Zr2Ir3Ga [R-3m] / ML-DFT-r2SCAN / Poisson's ratio 0.317